Machine-learning estimates, not calculations

compound; method; remark; work of separation W_sep [J m-2]
Pt3Si(10-1)/La2Si2O7(011) interface; ML-estimated r2SCAN+rVV10; this method failed a lab check: work of separation; 1
CoAsS(010)/cubic ZnS(110) interface; ML-estimated r2SCAN+rVV10; -; 0.3
Ta3Al2C(100)/HfSi2(010) interface; ML-estimated r2SCAN+rVV10; -; 4
IrO2(101)/Ca(001) interface; ML-estimated r2SCAN+rVV10; this method has passed no lab check, and failed one on pairs that react; 3.7
Pt(100)/CrB4(101) interface; ML-estimated r2SCAN+rVV10; -; 4.7
Nb5Te4(110)/ZrN(100) interface; ML-estimated r2SCAN+rVV10; -; 1.1
TmAu(111)/NdSe(100) interface; ML-estimated r2SCAN+rVV10; -; 1.5
ZnSnAs2(110)/Sr2SnS4(010) interface; ML-estimated r2SCAN+rVV10; -; 0.6
Na2PtO2(011)/KDyS2(0001) interface; ML-estimated r2SCAN+rVV10; -; 0.7
Na3As(0001)/hexagonal CdS(0001)A interface; ML-estimated r2SCAN+rVV10; -; 0.9
TiSi2(021) (Cmcm)/Ti(10-11) interface; ML-estimated r2SCAN+rVV10; -; 4.2
Ti(10-10)/KDyS2(10-11) interface; ML-estimated r2SCAN+rVV10; this method failed a lab check: work of separation; 1.5